Surrogate-model predictions (not simulated directly):

| compound | space group | case | method | remark | result |
|---|---|---|---|---|---|
| RbZnInAs$_{2}$ | I$\bar{4}$m2 | - | ML-HSE06+D3 | - | predicted energy gap 0.83 eV |
| Ba$_{2}$OTe | Pmn2$_{1}$ | - | ML-r2SCAN and r2SCAN+rVV10 | - | static dielectric constant ε$_{0}$ 14.6 |
| amorphous SiO$_{2}$-Y$_{2}$O$_{3}$-Sc$_{2}$O$_{3}$ (22.4 mol% Y$_{2}$O$_{3}$ and 13.6 mol% Sc$_{2}$O$_{3}$, balance SiO$_{2}$) | - | - | ML-DFT-HSE06 | a learned potential made the glass | predicted bandgap energy with band tails included 5.69 eV |
| LaNi2Rh3 | P6/mmm | - | ML-DFT-r2SCAN | - | predicted energy gap 0.00 eV |
| amorphous As49Al47In4 oxide | - | - | ML-r2SCAN+rVV10 | a learned potential made the glass | E 83 GPa |
| BaCa$_{2}$SbAs | P4mm | - | ML-r2SCAN+rVV10 | - | electron effective mass m* 0.51 m₀ |
| Fm-3m Co2MnSi(110) on P63/mmc GaSe(0001) | - | - | ML-r2SCAN+rVV10 | this method failed a lab check | W$_{sep}$ 0.60 J/m^2 |
| amorphous Nb0.7Ti0.3O2.35 on GaN | - | - | ML-r2SCAN with hybrid band edges | a learned potential made the glass; this method failed a lab check | conduction band discontinuity (Nb$_{0.7}$Ti$_{0.3}$O$_{2.35}$ relative to GaN) 0.75 eV |
| amorphous Ge$_{51}$S$_{37}$Si$_{12}$ | - | - | ML-r2SCAN+D3 | a learned potential made the glass | formation energy -0.16 eV per atom |
| V$_{2}$CAl | P6$_{3}$/mmc | - | ML-DFT-r2SCAN | - | Drude plasma frequency calculated with r2SCAN 3.93 eV |
| Mg$_{3}$CdSe$_{4}$ | P$\bar{4}$3m | $\mathrm{Li_{Cd}}$ defect | ML-r2SCAN+rVV10 with HSE06 band edges | further charges may be stable | E(0/-) - E$_{VBM}$ 0.91 eV |
| SnSe$_{2}$ monolayer/Pd(100) | - | - | ML-r2SCAN+rVV10 with HSE06 band edges | this method failed a lab check | n-type SBH 0.15 eV |
| Au(111) on Al-terminated Nb$_{2}$AlC(0001) | - | - | ML-r2SCAN+rVV10 | this method failed a lab check | W$_{sep}$ 3.28 J/m^2 |
| Sr$_{2}$PdF$_{6}$ | Cmce | - | ML-DFT-r2SCAN | without LO-TO splitting | maximum zone-center phonon frequency (no LO-TO splitting) 518 cm^-1 |
| SrSb$_{2}$O$_{6}$ (strontium metaantimonate) | P$\bar{3}$1m | (11$\bar{2}$2) facet | ML-DFT-r2SCAN | - | E$_{surf}$ 1.07 J/m^2 |
| Sr$_{2}$As$_{2}$O$_{7}$ (strontium diarsenate) | P$\bar{1}$ | - | ML-DFT-HSE06 | - | clamped-ion dielectric permittivity ε(∞) 2.86 |
| monoclinic Ga$_{2}$O$_{3}$(100)/GaAs(100) heterojunction | - | - | ML-r2SCAN+rVV10 with HSE06 band edges | - | VBO (Ga$_{2}$O$_{3}$ relative to GaAs) -3.63 eV |
| a-HfO$_{2}$–largely disordered Nb$_{3}$V interface | - | - | ML-DFT-r2SCAN | a learned potential made the glass; this method failed a lab check | eWF 3.76 eV |
| 4H-SiC channel with an a-In$_{0.5}$Y$_{0.5}$O$_{1.29}$N$_{0.14}$ dielectric | - | - | ML-r2SCAN with hybrid band edges | a learned potential made the glass; this method failed a lab check | conduction band discontinuity (In$_{0.5}$Y$_{0.5}$O$_{1.29}$N$_{0.14}$ relative to 4H-SiC) -1.56 eV |
| (112) LaYScAlO$_{6}$ surface | P$\bar{1}$ | - | ML-DFT-r2SCAN | - | E$_{surf}$ 1.36 J/m^2 |
| ScAl2Ga2 | P-3m1 | (0001) surface | ML-r2SCAN+rVV10 | - | vacuum work function 4.35 eV |
| H3B3O6 | Pnma | (110) surface | ML-r2SCAN+U | - | IP 8.36 eV |
| (110) Tl$_{2}$MnO$_{3}$ surface | P$\bar{1}$ | - | ML-DFT-r2SCAN | - | IP 4.30 eV |
| (11$\bar{2}$2) SnSi surface | P6$_{3}$mc | - | ML-DFT-r2SCAN | - | IP 4.77 eV |
| CeO$_{2}$ (ceric oxide) | Fm$\bar{3}$m | $\mathrm{C_{O}}$ defect | ML-DFT-HSE06 | further charges may be stable | E(0/-) - E$_{VBM}$ 2.52 eV |
| Cs$_{2}$Mg$_{2}$Bi$_{2}$As$_{2}$O$_{11}$ | P2$_{1}$/m | - | ML-DFT-r2SCAN | - | electronic contribution to the dielectric constant from r2SCAN 3.34 |
| Zr3Au on N-terminated diamond(001) | - | - | ML-DFT-r2SCAN | - | γ$_{int}$ 1.45 J/m^2 |
| (0001) NiTa$_{4}$O$_{11}$ surface | P6$_{3}$22 | from the bulk band edges | ML-DFT-HSE06 | - | IP 8.94 eV |
| Cs2TaSeCl5 | I4mm | - | ML-r2SCAN+rVV10 | - | E$_{f}$ -1.93 eV per atom |
| Cs2Sr2Hf12Si3N22 | C2/c | N vacancy, in the growth that favours it most | ML-r2SCAN with HSE06 band edges | further charges may be stable | formation energy for E$_{F}$ in the middle of the band gap 0.57 eV |
| amorphous Ta$_{0.85}$Si$_{0.08}$Sr$_{0.07}$O$_{2.355}$ | - | - | ML-r2SCAN+rVV10 | a learned potential made the glass | formation energy -3.06 eV per atom |
| RbTmO$_{2}$ | R$\bar{3}$m | $\mathrm{As_{O}}$ defect, at the allowed chemical potentials that minimize its formation energy | ML-r2SCAN with HSE06 band edges | further charges may be stable | formation energy for E$_{F}$ in the middle of the band gap 4.79 eV |